Within ML-r2SCAN meta-GGA, FeRh₇Hf₄ [P-1, #2] is found to have a predicted band gap Eg of 0.00 eV.
Mn₃(SeO₃)₄ [P2₁/c, #14] was studied in ML-HSE06, on the structure from r2SCAN+U, where its ε_inf equals 3.74.
Within ML-HSE06 hybrid DFT, the (01-12) surface of RbK2Au3P2 [R-3m] (from the bulk band edges) is found to have an ionization potential of 3.02 eV.
Within ML-RPBE, the (0001) surface of Sc₂CrAl₃ [P6₃/mmc, #194] is found to have a hydrogen adsorption energy calculated with the RPBE functional of -0.55 eV.